compound  functional  remark  n-type Schottky barrier height [eV]
BaSi₆/Si (100) Schottky junction, with segregated Zn  ML-r²SCAN with HSE06 band edges  this method failed a lab check  0.57
AuPb₂/F-terminated diamond (100) Schottky junction  ML-r²SCAN with HSE06 band edges  this method failed a lab check  1.12
PdTe on ZnO(0001)  ML-r²SCAN with HSE06 band edges  this method failed a lab check  -0.45
Hf5Ge3 on BeTe(110)  ML-r²SCAN with HSE06 band edges  this method failed a lab check  1.46
BePd/Si (100) Schottky junction, with segregated Sn  ML-r²SCAN with HSE06 band edges  this method failed a lab check  0.53
ScAu/c-BN (110) Schottky junction  ML-r²SCAN with HSE06 band edges  this method failed a lab check  3.00
Mo₂B/Si (100) Schottky junction, with segregated Mg  ML-r²SCAN with HSE06 band edges  this method failed a lab check  0.44
RuZn₃/H-terminated diamond (100) Schottky junction  ML-r²SCAN with HSE06 band edges  this method failed a lab check  4.91
Pd/GaN (101̄0) Schottky junction  ML-r²SCAN with HSE06 band edges  this method failed a lab check  1.59
ZrRu₂/O-terminated diamond (111) Schottky junction  ML-r²SCAN with HSE06 band edges  this method failed a lab check  3.93
Au₂Ga/AlN (0001̄) Schottky junction  ML-r²SCAN with HSE06 band edges  this method failed a lab check  2.95
Ni2In3 on β-Ga2O3(001)  ML-r²SCAN with HSE06 band edges  this method failed a lab check  0.96
NiSi on SiGe(110)  ML-r²SCAN with HSE06 band edges  this method failed a lab check  0.70
ScNi/AlGaN₂ (0001) Schottky junction  ML-r²SCAN with HSE06 band edges  this method failed a lab check  1.06
Ir2Si on H-terminated diamond(110)  ML-r²SCAN with HSE06 band edges  this method failed a lab check  4.91
TiAl₂/ZnO (0001) Schottky junction  ML-r²SCAN with HSE06 band edges  this method failed a lab check  -0.80